| compound | space group | functional | remark | result |
|---|---|---|---|---|
| a-Al2O3/largely disordered NiZn interface, with 4.5 interfacial O atoms per nm² | - | ML-r2SCAN | a learned potential made the glass; this method failed a lab check | effective work function 5.10 eV |
| NaFeAu3C6N6 | P312, No. 149 | ML-r2SCAN | - | mean electron effective mass 0.71 electron masses |
| monolayer ZrSe2 on ZrSiTe | - | ML-r²SCAN+rVV10 | - | unrelaxed work of separation 0.27 J/m² |
| KTa0.75Nb0.25O3/LaAl0.25Ga0.75O3 on Ca0.5Pb0.5Zr0.5Ge0.5O3(001) | - | an ML model of a dielectric-dependent hybrid+SOC | this method failed a lab check | electron barrier from the first layer into the second 2.32 eV |